Values estimated by a neural network for materials that may not exist

Ge1 O8 Sr4 Ti1 in Imm2, (010) face | ML-DFT (r2SCAN) | predicted electronic band gap of the surface: 2.94 eV